These calculated values have been blurred a little, so none is exact

Task: estimate the approximate HSE06 result for the Ga_Zr-Mg_Zr complex in monoclinic ZrO2 (P21/c) (remark: the host may rearrange around Ga_Zr–Mg_Zr(0); the host may rearrange around Ga_Zr–Mg_Zr(-1)).
Answer: position of the 0/-1 level above the VBM 1.08 eV

Q: What does approximate HSE06 give for Ca occupying one La site directly beside a single N atom replacing O in rhombohedral LaAlO3 (remark: the host may rearrange around Ca_La–N_O(+1))?
A: The CBM-referenced depth of ε(+1/-1) is 3.34 eV.

Q: What does approximate HSE06 give for interstitial Au diffusion in GaAs (F-43m) (zinc-blende, charge +1)?
A: The long-range migration barrier (in all three dimensions) is 0.03 eV.

Q: What does approximate r2SCAN give for the W interstitial in the +2 charge state in GeO2 (P3121) (α-quartz) (remark: r2SCAN's barrier changed by +0.51 eV from the smaller supercell to the larger, so it may not be converged in the cell's size; In r2SCAN a form with the displaced host atom further from the guest, or the host further rearranged, lies up to 0.1 eV below the lowest compact form)?
A: The migration barrier (along [0 0 1]) is 1.93 eV.

Task: estimate the approximate HSE06 result for Nb substituting for Ti in rutile TiO2 (P42/mnm) (remark: sensitive to the host's soft mode).
Answer: transition level above valence band (+1/0) 3.12 eV

Task: estimate the approximate HSE06 result for nitrogen at an oxygen site paired with interstitial copper in monoclinic HfO2 (P21/c).
Answer: +4/+2 level relative to the VBM 1.13 eV

Task: estimate the approximate r2SCAN result for Ti_Ta + V_Ta complex in TaC (rock-salt) (remark: The lowest form has the vacancy as far from the guest as the definition allows, so they may repel, and be kept together only by the definition).
Answer: migration barrier (in all three dimensions) 5.94 eV

Task: estimate the approximate HSE06 result for the nearest-neighbour pair of Zr on the Si sublattice and the F_O substitutional defect in α-quartz SiO2 (remark: the host may rearrange around F_O(0)).
Answer: neutral complex dissociation energy 0.72 eV

Task: estimate the approximate HSE06 result for substitutional Zn on the Al site and a single C atom replacing O side by side in α-Al2O3 (remark: C_O–Zn_Al(-2) is lower with its parts further apart; C_O–Zn_Al(-3) has rearranged away from the named sites).
Answer: thermodynamic -2/-3 level above the valence band 5.72 eV

Q: What does approximate HSE06 give for the C_B-C_N pair in bulk hexagonal BN?
A: The binding energy (positive if they attract) (C_B(0) + C_N(-1) → C_B–C_N(-1)) is 1.44 eV.

Task: estimate the approximate r2SCAN result for interstitial Ti in charge state +3 in rutile SnO2 (unpaired electrons: 1) (remark: At the lowest form or the saddle a carrier is only weakly bound, and spreads over much of the supercell).
Answer: migration barrier (along [0 0 1]) 0.51 eV

Q: What does approximate r2SCAN give for diffusing C interstitials in fcc Au?
A: The energy barrier for diffusion (excluding formation) (in all three dimensions) is 0.42 eV.

Q: What does approximate HSE06 give for an Al_Hf substitution paired with a vacancy on the O site in Hf0.5Zr0.5O2 in hafnia's polar orthorhombic form, with Hf and Zr in alternate (001) planes?
A: The binding energy (positive if they attract) (between neutral defects) is 3.56 eV.

Q: What does approximate HSE06 give for the C_O substitutional defect directly beside one In atom in place of a host Ga atom in β-Ga2O3 (remark: the host may rearrange around C_O–In_Ga(+2))?
A: The +2/0 thermodynamic level below the CBM is 1.47 eV.

Task: estimate the approximate r2SCAN result for interstitial Cl carrying total charge +1 in BAs (zinc-blende).
Answer: migration barrier (in all three dimensions) 1.68 eV

Q: What does approximate HSE06 give for a nearest-neighbor pair of an extra, interstitial N atom and S in place of one N atom in wurtzite GaN?
A: The binding energy of the +1 complex is -0.31 eV.

Q: What does approximate HSE06 give for the Sb_Si-Si_i pair in diamond cubic Si (Fd-3m) (remark: Sb_Si–Si_i(+1) is lower with its parts further apart)?
A: The thermodynamic +1/0 level above the valence band is 1.11 eV.

Task: estimate the approximate r2SCAN result for Co_i(+3) in LiTaO3 (rhombohedral) (remark: At the highest saddle the closed shell isn't the lowest electronic state; If the spin changes on the way, to 2 unpaired electrons, the barrier in r2SCAN could be as low as 1.93 eV; If the spin changes on the way, to 2 unpaired electrons, the barrier in HSE06 could be as low as 1.76 eV; If the spin changes on the way, to 4 unpaired electrons, the barrier in r2SCAN in the smaller cell could be as low as 2.35 eV).
Answer: diffusion barrier (in all three dimensions) 2.75 eV

Task: estimate the approximate HSE06 result for Zr occupying one Al site directly beside one Sc atom in place of a host Al atom in wurtzite AlN (P63mc).
Answer: transition level above valence band (0/-1) 4.79 eV

Q: What does approximate HSE06 give for a Sb atom occupying a Si site paired with a vacant Si site in SiGe, ordered as zinc blende (the real alloy is random) (remark: Sb_Si–v_Si(-2) can rearrange into a lower defect; Sb_Si–v_Si can rearrange into a lower defect)?
A: The energy gain upon Sb_Si(+1) + v_Si(-3) → Sb_Si–v_Si(-2) is 1.59 eV.

Q: What does approximate HSE06 give for a complex of silicon substituting for lanthanum and zirconium at a lanthanum site in hexagonal La2O3 (remark: the host may rearrange around Si_La–Zr_La(-2))?
A: The charge-conserving binding energy for Si_La(-1) + Zr_La(-1) → Si_La–Zr_La(-2) is 0.8 eV.

Q: What does approximate HSE06 give for tungsten in place of one molybdenum atom next to interstitial hydrogen in bulk 2H-MoS2?
A: The reaction energy gain for W_Mo(0) + H_i(+1) → W_Mo–H_i(+1) is -0.11 eV.

Task: estimate the approximate r2SCAN result for vacancy-mediated oxygen diffusion in Si3N4 (P63/m) (β-phase, on N's site, paired with a vacancy of N, charge +2) (remark: At the highest saddle the closed shell isn't the lowest electronic state).
Answer: migration enthalpy (along [0 0 1]) 4.72 eV

Task: estimate the approximate r2SCAN result for the +2 state of Sn atom at an interstitial site in AlAs (F-43m) (zinc-blende).
Answer: migration barrier (in all three dimensions) 1.06 eV

Q: What does approximate r2SCAN give for Au migration by the interstitial mechanism in Y2O3 (Ia-3) (bixbyite, charge -1)?
A: The migration enthalpy (in all three dimensions) is 1.58 eV.

Task: estimate the approximate r2SCAN result for the +2 state of the interstitial Si atom in WSe2 (bulk 2H).
Answer: activation energy for migration (within the (0 0 1) plane) 0.73 eV

Q: What does approximate HSE06 give for the nearest-neighbour pair of one Mg atom in place of a host In atom and O occupying one P site in zinc-blende InP?
A: The binding energy of the neutral pair is 2.44 eV.

Task: estimate the approximate HSE06 result for a complex of an O_P substitution and oxygen replacing a phosphorus atom in zinc-blende GaP (remark: the host may rearrange around O_P–O_P(0)).
Answer: (+2/0) level measured from the valence band maximum 0.62 eV

Task: estimate the approximate HSE06 result for the 1NN complex of the C vacancy with a vacancy on the C sublattice in C (Fd-3m).
Answer: transition level above valence band (+1/0) 1.09 eV

Task: estimate the approximate HSE06 result for the Ti_Mg substitutional defect paired with a vacant O site at nearest-neighbour distance in rock-salt MgO.
Answer: reaction energy gain for Ti_Mg(0) + v_O(0) → Ti_Mg–v_O(0) 0.27 eV

Task: estimate the approximate HSE06 result for O on C's site next to a vacancy of C in 4H-SiC.
Answer: E_C − ε(0/-1) -0.19 eV

Q: What does approximate HSE06 give for P substituting for Si and the V_O defect on neighbouring sites in ZrSiO4 (I41/amd)?
A: The defect-pair binding energy for P_Si(+1) + v_O(+2) → P_Si–v_O(+3) is -0.52 eV.